Surrogate-model predictions for possibly hypothetical materials (not simulated directly).

ML-r2SCAN+rVV10 with HSE06 band edges gives PbSe(100) (Fm-3m) covered by MgBr2(0001) (P-3m1) a conduction band discontinuity ΔE_c (positive if higher in MgBr2) of 1.65 eV.
ML-r2SCAN+rVV10 with HSE06 band edges predicts that BaCu2O2(001) (I41/amd) covered by AlInP2(100) (P-4m2) [zincblende (110)], fit 2 has a conduction band discontinuity ΔE_c (positive if higher in AlInP2) of -0.18 eV.
ML-r2SCAN+rVV10 with HSE06 band edges gives ZnAl2O4(110) (Fd-3m) covered by Sr2ZnN2(001) (I4/mmm) a conduction band discontinuity ΔE_c (positive if higher in Sr2ZnN2) of -0.61 eV.
ML-r2SCAN+rVV10 with HSE06 band edges gives P3121 Te(10-10) on F-43m NbFeSb(110) a conduction band discontinuity ΔE_c (positive if higher in Te) of -0.32 eV.
ML-r2SCAN+rVV10 with HSE06 band edges gives Pnma SrH2(011) on Ia-3 Lu2O3(110) a conduction band discontinuity ΔE_c (positive if higher in SrH2) of -0.20 eV.
ML-r2SCAN+rVV10 with HSE06 band edges predicts that CdTe(110) (F-43m) covered by SrV2O6(001) (Pnma) has a conduction band discontinuity ΔE_c (positive if higher in SrV2O6) of -0.07 eV.
ML-r2SCAN+rVV10 with HSE06 band edges predicts that Sr3SiO(010) (Pnma) covered by CdS(0001)A (P63mc) has a conduction band discontinuity ΔE_c (positive if higher in CdS) of -0.76 eV.
ML-r2SCAN+rVV10 with HSE06 band edges predicts that MgSiAs2(001) (I-42d) covered by GeO2(100) (P42/mnm) has a conduction band discontinuity ΔE_c (positive if higher in GeO2) of -1.12 eV.